Properties predicted by machine learning (not calculations):

At the ML-r2SCAN meta-GGA level, the (011) Bi24V2O41 surface (P222) shows an occupied surface-state energy relative to the VBM of 0.140 eV.
At the ML-r2SCAN meta-GGA level, TaBe28Ni7W3 (P63/mmc) shows a net spin moment of 0.000 Bohr magnetons per atom.
According to ML-DD-r2SCANH with spin-orbit coupling, AgMg2InS4 (I-42m) has an excess of the smallest direct bandgap over the fundamental bandgap at the DD-r2SCANH level of 0.000 eV.
At the ML-r2SCAN meta-GGA level, La2Os3NiSi4 (P-4m2) shows an elastic tensor component C66 of 97.6 GPa.
According to ML-r2SCAN shifted to the HSE06 gap, CuScSe2 (I-42d) has a photon energy hν at the 1 per micron onset of direct absorption of 2.70 eV.
According to ML-r2SCAN meta-GGA, Cu3TiGa3 (Pmma) has a cohesive energy of the solid of 3.80 eV atom⁻¹.
According to ML-r2SCAN shifted to the HSE06 gap, Cs4AsS5 (C2/m) has a refractive index n in the crystallographic c direction at λ = 589 nm of 2.02.
According to ML-r2SCAN meta-GGA, Bi5AlSn4 (P4/mmm) has a hyperbolic bandwidth of 0.000 eV.
According to ML-r2SCAN+rVV10 and r2SCAN, LiAgSb2Se4 (P21/m) has an integrated IR intensity (strongest peak) of 1007 km/mol.
At the ML-r2SCAN with HSE06's shift level, Ta2O5/La2O3-doped SiO2 glass (14.5 mol% Ta2O5 and 6 mol% La2O3) (remark: a learned potential made the glass; this method failed a lab check) shows an index of refraction at 633 nm of 1.671.
According to ML-r2SCAN+rVV10, Ca3GeTe4 (R-3m) has a Poisson's ratio σ of 0.235.
At the ML-r2SCAN meta-GGA level, Sr4Ti4SiSn3Ir8 (I-4m2) shows a shear-wave speed cs of 2.16 km/s.